amorphous B0.8Ta0.2O1.7 on Ge | ML-r2SCAN with hybrid band edges (remark: a learned potential made the glass; this method failed a lab check) | CBO (B$_{0.8}$Ta$_{0.2}$O$_{1.7}$ minus Ge): 2.8 eV